Predictions of a model fitted to DFT (not calculations)

cubic Au₆AgSi(111) surface (Fm-3m, No. 225) by ML-r2SCAN meta-GGA → surface energy 0.73 J/m²
a-Al₂O₃/crystalline Pt₃Cu interface by ML-r2SCAN meta-GGA (remark: a learned potential made the glass) → unrelaxed work of separation 1.16 J/m²
iron-lead-boron metallic glass (74 at.% Fe, 9 at.% Pb and 17 at.% B) by ML-r2SCAN meta-GGA (remark: a learned potential made the glass) → density 7.99 g/cm³
rhombohedral Mn₃Pb₃I₅F₁₀ (R3m, No. 160) by ML-r2SCAN+U and HSE06 → static dielectric constant 21.7
TbZn(110) contact to MgS(100) by ML-r2SCAN+rVV10 with HSE06 band edges (remark: this method failed a lab check; 4f levels left out) → electron barrier 0.62 eV
amorphous As15Ge24Si5Se56 by an ML model of a learned potential → density 4.13 g/cm³
trigonal Co₂ZnAl₃(11-20) surface (P-3m1, No. 164) by ML-RPBE → adsorption energy of C by RPBE 2.44 eV
hexagonal PdPo(10-10) surface (P6₃/mmc, No. 194) by ML-r2SCAN meta-GGA → work function 4.56 eV
RaCa6O(PO4)4 (R-3m) by ML-DFT (PBEsol) → predicted band gap 4.11 eV
GeSnI4 (R-3m) by ML-HSE06 with spin-orbit coupling where it matters, averaged at 300 K → mean hole mass in HSE06 1.14 mₑ
monoclinic LiFeP₂O₇(102) surface (P2₁, No. 4) by ML-r2SCAN+U+rVV10 → ionization energy 7.33 eV
orthorhombic Al₂AsPO₈ (Cmcm, No. 63) by ML-HSEsol → predicted band gap 4.83 eV
amorphous Sn49Ge33Si18 oxide by ML-r2SCAN+rVV10 (remark: a learned potential made the glass) → Young's modulus 83 GPa
tetragonal Ba₂Mg₃ZnGe₄ (P-4m2, No. 115), neutral Ba vacancy, in the barium-rich limit by ML-r2SCAN meta-GGA → formation energy 3.67 eV
cubic Tm₃Ni₆Cu₂ (Im-3m, No. 229) by ML-DFT (PBEsol) → shear modulus 63 GPa
CaMn on amorphous HfSiO4 with 4.5 O/nm² between them by ML-r2SCAN meta-GGA (remark: a learned potential made the glass; this method failed a lab check) → effective work function 3.73 eV
K2MnO4 (Pnma) by ML-HSE06 hybrid DFT → electronic permittivity 2.83
HfAl3 on CdZnTe2(001) by ML-r2SCAN with HSE06 band edges (remark: this method failed a lab check) → electron barrier 0.59 eV
rhombohedral Zr₂TeSeSO (R3, No. 146) by ML-r2SCAN+rVV10 → shear modulus 32.2 GPa
monoclinic Be₂MgSnSeS₃ (Cm, No. 8), Be vacancy, at the allowed chemical potentials that minimize its formation energy by ML-r2SCAN with HSE06 band edges (remark: further charges may be stable) → formation energy with Fermi level in mid gap 0.49 eV
monoclinic Ca₈GaAl₂ (C2/m, No. 12) by ML-r2SCAN meta-GGA → predicted band gap 0.00 eV
tetragonal NdOF (P4/nmm, No. 129), substitutional S on the F site by ML-r2SCAN with HSE06 band edges (remark: further charges may be stable; 4f levels left out) → transition level above valence band (0/-1) 1.64 eV
orthorhombic Na₆NiF₈ (Pnnm, No. 58) by ML-r2SCAN+U → bulk modulus 51.7 GPa
monoclinic Ag₃K₄Te₈ (C2/m, No. 12) by ML-r2SCAN+rVV10 → predicted band gap 0.00 eV
Al₀.₈₁₂₅Ga₀.₁₈₇₅Sb/Ge heterojunction on Al₀.₁₈₇₅Ga₀.₈₁₂₅Sb(001) by ML-HSE06 + spin-orbit coupling (remark: this method failed a lab check) → electron barrier from the first layer into the second -1.18 eV
tetragonal TlRaO₃ (P-42m, No. 111) by ML-r2SCAN meta-GGA → phonon-limited resistivity at 300 K 47 μΩ cm
K2Y2NpS6 (C2/m) by ML-HSE06 hybrid DFT → electronic permittivity 4.31
tetragonal Y₂C₂O₅Se₂ (I4/mmm, No. 139) by ML-r2SCAN meta-GGA → hole mass 1.05 m_e
AgAlSe₂(101) grown on ZrSiO₄(100) by ML-r2SCAN+rVV10 with HSE06 band edges → valence offset (film less substrate) 3.64 eV
LaGe on AlN(0001) by ML-r2SCAN with HSE06 band edges (remark: this method failed a lab check) → electron barrier 1.91 eV
CuInCrTe3 (P21/m) by ML-r2SCAN+rVV10 → shear modulus 17.4 GPa
MgSiAsP (I212121), Si on P's site by ML-DD-RSH-CAM (remark: further charges may be stable) → transition level above valence band (0/-1) 1.06 eV